Estimated by a model fitted to DFT

SiC (F-43m), migration of interstitial phosphorus, 3C, charge -1 | estimated r2SCAN | activation energy for migration 1.55 eV